However they are worded, all statements below give machine-learned estimates of the named method's results, not calculations or measurements. Some random noise has been added.

In the ML-HSE06 description of Br on C's site next to interstitial Ni in C (Fd-3m), the E$_{b}$ for neutral defects (positive if bound) is about 2.28 eV.
For the Eb for neutral defects (energy cost of separating the pair) of interstitial Fe next to interstitial Ru in 3C-SiC (F-43m), ML-HSE06 yields 2.7 eV.
With exchange and correlation described by ML-HSE06, the Eb (neutral pair from neutral constituents, > 0 is attractive) for Nb in an interstitial position next to a Mg atom occupying a Sn lattice site in cassiterite (stannic oxide) is about 5.4 eV.
System: the first-neighbour pair formed by the germanium-on-Mo substitution and one sulfur atom in place of a host Se atom in ML MoSe₂; functional: ML-HSE06; pair dissociation energy (energy needed to split the neutral pair into isolated neutral defects): 0.55 eV.
Checked the ML-HSE06 binding energy (positive if they attract) (between neutral defects) for the manganese interstitial complexed with the tantalum interstitial in h-boron nitride (P63/mmc) and got about 1.4 eV.
